| crystal | symmetry | case | method | remark | result |
|---|---|---|---|---|---|
| hexagonal CoPd7 | P-6m2, #187 | (20-21) surface plane | ML-r2SCAN meta-GGA | - | surface energy γ 1.65 J m⁻² |
| MgSe4S5 | I-4m2 | - | ML-r2SCAN+rVV10 | - | hole effective mass 1.33 m_0 |
| amorphous Fe61C36Ta3 | - | - | ML-r2SCAN meta-GGA | a learned potential made the glass | formation energy 0.29 eV per atom |
| In0.3125Ga0.6875P/Al0.875Ga0.125As0.8125P0.1875 on GaAs(001) | - | - | ML-HSE06 + SOC | this method failed a lab check | conduction-band offset (Al0.875Ga0.125As0.8125P0.1875 minus In0.3125Ga0.6875P) -0.16 eV |
| a-Si28.5Zr4.8B1O60.4N5.2 | - | - | ML-r2SCAN+rVV10 | a learned potential made the glass | formation energy -2.84 eV per atom |
| NaHoS2(10-14) on Al5C3N(0001) | - | - | ML-r2SCAN+rVV10 | this method failed a lab check | work of interfacial separation 0.67 J m⁻² |
| orthorhombic Fe6ZnAl | Amm2, #38 | (111) surface plane | ML-r2SCAN meta-GGA | - | WF 4.32 eV |
| monoclinic Rb3NaIrO4 | P21/c, #14 | - | ML-r2SCAN meta-GGA | - | hole effective mass 35 m_0 |
| CaPdF6(01-12) with a Mg(10-11) overlayer | - | - | ML-r2SCAN+rVV10 with HSE06 band edges | this method failed a lab check | Schottky barrier Φ_n 0.89 eV |
| amorphous Co90B8Si2 | - | - | ML-r2SCAN meta-GGA | a learned potential made the glass; the modulus is about 15% above a fully relaxed glass's | E 160 GPa |
| Mn2VS6 | C2/m | - | ML-r2SCAN+rVV10 | - | formation enthalpy -0.83 eV per atom |
| orthorhombic Gd2La3Au2 | Cmmm, #65 | - | ML-r2SCAN meta-GGA | - | estimated band-gap energy 0.00 eV |
| Ti4CH3 | R-3m | (0001) surface | ML-RPBE | - | C adsorption energy (RPBE) 0.35 eV |
| beta-W | - | isolated Ce solute atom | ML-r2SCAN meta-GGA | - | solution energy relative to the elemental solute 3.72 eV |
| amorphous germanium-tellurium-selenium (9 at.% Ge, 30 at.% Te and 61 at.% Se) | - | - | ML-r2SCAN+rVV10 | a learned potential made the glass | ρ 4.78 g/cm3 |
| Nb3Ta/amorphous Al2O3 gate stack | - | - | ML-r2SCAN meta-GGA | a learned potential made the glass | work of separation with slabs frozen at the interface geometry 2.92 J m⁻² |